Within ML-r²SCAN, the amorphous SiO₂/HfO₂ interface modified by an oxide layer of 75 at.% Y and 25 at.% B on a cation basis (remark: a learned potential made the glass; this method failed a lab check; the HfO2 is largely crystalline) is found to have a ΔVt of -0.312 V. Within ML-r²SCAN, amorphous SiO2/HfO2 with an oxide layer of 50% Po and 50% Dy (remark: a learned potential made the glass; this method failed a lab check; the HfO2 is largely crystalline) is found to have a ΔVt of -0.736 V. Within ML-r²SCAN, amorphous SiO2/HfO2 with an oxide layer of 75% B and 25% Pb (remark: a learned potential made the glass; this method failed a lab check; the HfO2 is largely crystalline) is found to have a ΔVt of -0.513 V. the amorphous SiO₂/HfO₂ interface modified by an oxide layer of 50 at.% Ac and 50 at.% Ra on a cation basis was studied in ML-r²SCAN (remark: a learned potential made the glass; this method failed a lab check; the HfO2 is largely crystalline), where its ΔVt equals -0.861 V. the amorphous SiO₂/HfO₂ interface modified by an oxide layer of 50 at.% Al and 50 at.% La on a cation basis was studied in ML-r²SCAN (remark: a learned potential made the glass; this method failed a lab check; the HfO2 is largely crystalline), where its ΔVt equals -0.351 V. Within ML-r²SCAN, the amorphous SiO₂/HfO₂ interface modified by an oxide layer of 50 at.% B and 50 at.% Eu on a cation basis (remark: a learned potential made the glass; this method failed a lab check; the HfO2 is largely crystalline) is found to have a ΔVt of -0.340 V. Within ML-r²SCAN, the amorphous SiO₂/HfO₂ interface modified by an oxide layer of 75 at.% Tc and 25 at.% Ti on a cation basis (remark: a learned potential made the glass; this method failed a lab check; the HfO2 is largely crystalline) is found to have a ΔVt of -0.175 V. Within ML-r²SCAN, the amorphous SiO₂/HfO₂ interface modified by an oxide layer of 75 at.% Li and 25 at.% Sn on a cation basis (remark: a learned potential made the glass; this method failed a lab check; the HfO2 is largely crystalline) is found to have a ΔVt of -0.705 V. Within ML-r²SCAN, the amorphous SiO₂/HfO₂ interface modified by an oxide layer of 75 at.% Dy and 25 at.% Pr on a cation basis (remark: a learned potential made the glass; this method failed a lab check; the HfO2 is largely crystalline) is found to have a ΔVt of -0.449 V. the amorphous SiO₂/HfO₂ interface modified by an oxide layer of 50 at.% Gd and 50 at.% Ta on a cation basis was studied in ML-r²SCAN (remark: a learned potential made the glass; this method failed a lab check; the HfO2 is largely crystalline), where its ΔVt equals -0.209 V. (Be,Mg)O_x-inserted amorphous SiO₂/HfO₂ at a cation dose of 3.6×10¹⁴ cm⁻² (50% Be, 50% Mg) was studied in ML-r²SCAN (remark: a learned potential made the glass; this method failed a lab check; the HfO2 is largely crystalline), where its ΔVt equals -0.148 V. the amorphous SiO₂/HfO₂ interface modified by an oxide layer of 75 at.% Ba and 25 at.% Te on a cation basis was studied in ML-r²SCAN (remark: a learned potential made the glass; this method failed a lab check; the HfO2 is largely crystalline), where its ΔVt equals -1.191 V.